Estimates from a network trained on simulations for materials that may not exist:

When BaNbO2N [P4mm] is calculated with ML-r2SCAN, the sum of infrared (IR) band intensities is 8077 km/mol.
We ran ML-r2SCAN on SrMnF4 [I41/a, no. 88] and found that its vibrational contribution to the free energy at 298 K is -2 meV/atom.
We ran ML-r2SCAN on Sc3Ni2Ga [P1, no. 1] and found that its elastic constant C11 is 147 GPa.
When Rb2Mg3S4 [Ibam, no. 72] (evaluated at temperature T = 300 K) is calculated with ML-r2SCAN, the Wigner coherence term as a percentage of total κL is 11.5.
When MgCoZr [Pmmm, no. 47] is calculated with ML-r2SCAN, the optical reflectivity R at 633 nm is 56.9 %.
When CaO2(001)/Tl2PtCl6(100) is calculated with ML-r2SCAN+rVV10, the interface dipole Δ is 0.00 eV.
We ran ML-r2SCAN+rVV10 on I41/amd Mo2N(001) on I4/mmm Pt2Si(101) and found that its contact potential difference Φ(Mo2N) − Φ(Pt2Si) is -1.30 eV.
We ran ML-r2SCAN on LaRu4Ge6 [I-42m, no. 121] and found that its visible transmittance T_vis at a film thickness of 10 nm is 22.8 %.
When Mg8FeGe2 [Immm, no. 71] is calculated with ML-r2SCAN, the elastic constant C12 is 32 GPa.
We ran ML-r2SCAN+rVV10 on HgAl2Te3Se [P1] and found that its estimated minimum direct band gap with spin-orbit coupling is 1.39 eV.
We ran ML-r2SCAN on Ba2Sc2In [Immm] and found that its reflectance at the dip is 44.4 %.
When CdZnTi2O6 [C2/c, no. 15] is calculated with ML-r2SCAN, the estimated Eg (direct) is 3.47 eV.
When Hf8H18N4O5 [C2, no. 5] is calculated with ML-r2SCAN+SOC, the r²SCAN bandgap including SOC is 1.31 eV.
When TaRuIrZr [F-43m, no. 216] is calculated with ML-r2SCAN, the elastic constant C12 is 206 GPa.
We ran ML-r2SCAN shifted to the HSE06 gap on Ba3AgTa2F9 [C2/m, no. 12] and found that its n∞ is 2.00.
We ran ML-r2SCAN on CsSrBe2VS5 [P-3, no. 147] and found that its spin-orbit-corrected cohesive energy E_coh is 4.39 eV per atom.
When Ba3CaAl2O5S2 [I-4m2, no. 119] is calculated with ML-r2SCAN, the largest gap in the phonon spectrum is 71 1/cm.
When Ti7Mn7As8 [Cmmm] is calculated with ML-r2SCAN, the DOS at EF is 0.504 per eV per atom.
We ran ML-r2SCAN+rVV10 on C14H14CuN10 [P21/c, no. 14] and found that its splitting between the top valence band and the next same-spin band is 0.008 eV.
When Li3TaS2Se2 [Cmm2, no. 35] is calculated with ML-r2SCAN+rVV10 and r2SCAN, the maximum effective transverse piezoelectric coefficient e31,f is 0.114 C/m².
We ran ML-r2SCAN shifted to the HSE06 gap+SOC on Ba2ScAlTe5 [Cmc21, no. 36] and found that its nc(589 nm) is 3.11.
When Sc3GaO6 [R-3, no. 148] is calculated with ML-r2SCAN shifted to the HSE06 gap, the V-number is 46.1.
We ran ML-r2SCAN+U on TiMoN2OF6 [P2/m, no. 10] (evaluated at temperature T = 300 K) and found that its median lifetime of heat-carrying phonons is 2.82 ps.
When a neutral Te monovacancy (V_{Te}) in Sc5SiTe5 [C2/m, no. 12] is calculated with ML-r2SCAN, the net magnetic moment of the vacancy supercell relative to the pristine supercell is 0.002 μ_B.